# ML estimates for known or invented materials (not calculations)

Within ML-r2SCAN+rVV10, a-Ge0.78Al0.22O1.89 (remark: a learned potential made the glass) is found to have a mass per unit volume of 3.61 g/cm^3.

Within ML-r2SCAN+rVV10, a-Sn0.16Ge0.17C0.11Te0.56 (remark: a learned potential made the glass) is found to have a mass per unit volume of 5.54 g/cm^3.

a-Si0.07Se0.93 was studied in ML-r2SCAN+rVV10 (remark: a learned potential made the glass), where its mass per unit volume equals 4.02 g/cm^3.

a-Ge0.26Te0.47S0.27 was studied in ML-r2SCAN+rVV10 (remark: a learned potential made the glass), where its mass per unit volume equals 4.53 g/cm^3.